Estimated by a model fitted to DFT

Formula; Method; Remark; Work per unit area to separate the interface into two free surfaces [J/m²]
tetragonal Hf3Si2(100)/cubic FeNi3(100) stack; ML-r2SCAN+rVV10; -; 4.4
tetragonal Ta2Si(101)/hexagonal TaB2(0001) stack; ML-r2SCAN+rVV10; -; 4.68
cubic TmMg(110)/trigonal SiO2(10-10) stack; ML-r2SCAN+rVV10; this method failed a lab check: work of separation; 3.52
Pa-3 CuS2(110) on Pnma CaZrO3(100); ML-r2SCAN+rVV10; this method failed a lab check: work of separation; 1.15
cubic DyH2(111)/rhombohedral Ba3As2O8(0001) stack; ML-r2SCAN+rVV10; this method failed a lab check: work of separation; 0.41
cubic YPd3(100)/bcc Cs(100) stack; ML-r2SCAN+rVV10; -; 1.4
Fm-3m MgO(100) on R-3m Bi2Se3(0001); ML-r2SCAN+rVV10; -; 0.33
Pm-3n V3Sb(111) on Fm-3m Mg2Si(111); ML-r2SCAN+rVV10; this method failed a lab check: work of separation; 2.05
tetragonal Ba2Nb5O9(001)/rhombohedral PdCoO2(0001) stack; ML-r2SCAN+rVV10; -; 3.57
orthorhombic FeAl3Si2(110)/hexagonal TaSi2(0001) stack; ML-r2SCAN+rVV10; -; 3.16
cubic Ir(110)/monoclinic Bi2O3(010) stack; ML-r2SCAN+rVV10; this method failed a lab check: work of separation; 1.3
tetragonal Ta2Ni(110)/hcp Os(10-11) stack; ML-r2SCAN+rVV10; -; 6.57